Machine-learning estimates, not calculations

We ran ML-HSE06 on the nearest-neighbour configuration of Be substituting for Hf and Fe at a site normally held by Hf in m-HfO2 (remark: shallow levels aren't counted) and found that its +2/+1 thermodynamic level below the CBM is 5.32 eV.
We ran estimated HSE06 on Ni on Cu's site next to interstitial Co in cuprite Cu2O (remark: shallow levels aren't counted) and found that its charge transition level (0/-1) below the conduction band minimum is 0.02 eV.
When a single Be interstitial directly beside an interstitial Cl atom in 4H-SiC is calculated with estimated HSE06 (remark: shallow levels aren't counted), the ε(+1/-1) measured down from the conduction band edge is 0.48 eV.
We ran surrogate HSE06 on the Ca_Ga substitutional defect immediately neighbouring substitutional Li on the Zn site in InGaZnO4 (space group P2/m) (an ordered alloy) (remark: shallow levels aren't counted) and found that its ε(0/-1) measured down from the conduction band edge is 2.28 eV.
When Fe substituting for Si paired with a V_Si vacancy in β-Si3N4 is calculated with ML-HSE06 (remark: shallow levels aren't counted), the energy of the 0/-1 transition below the conduction band bottom is 4.71 eV.
We ran ML-estimated HSE06 on interstitial N paired with La on the Zr sublattice at nearest-neighbour distance in monoclinic ZrO2 (remark: shallow levels aren't counted) and found that its depth of the +1/0 level below the CBM is 3.1 eV.
When the Sr-on-In substitution and interstitial Cr on neighbouring sites in zinc-blende InP (space group F-43m) is calculated with ML-predicted HSE06 (remark: shallow levels aren't counted), the transition level below conduction band (+1/0) is 0.55 eV.
When Lu substituting for In paired with P in place of one O atom in bixbyite In2O3 (space group Ia-3) is calculated with surrogate HSE06 (remark: shallow levels aren't counted), the CBM-referenced depth of ε(+1/-1) is 0.36 eV.
We ran surrogate HSE06 on a complex of an aluminum atom occupying a titanium site and a phosphorus atom occupying an oxygen site in anatase TiO2 (remark: shallow levels aren't counted) and found that its transition level below conduction band (+6/+4) is 1.77 eV.
When a complex of a F_i interstitial and an O_i interstitial in alpha-quartz SiO2 (space group P3221) is calculated with surrogate HSE06 (remark: shallow levels aren't counted), the 0/-1 transition level relative to the CBM (downward) is 4.74 eV.
We ran ML-predicted HSE06 on C on S's site next to interstitial Mn in 2H-MoS2 (space group P63/mmc) (remark: shallow levels aren't counted) and found that its charge transition level (+1/0) below the conduction band minimum is 0.77 eV.
When a single Fe atom replacing Al adjacent to the Li interstitial in corundum (Al2O3) is calculated with ML-estimated HSE06 (remark: shallow levels aren't counted), the CBM-referenced depth of ε(+2/+1) is 7.41 eV.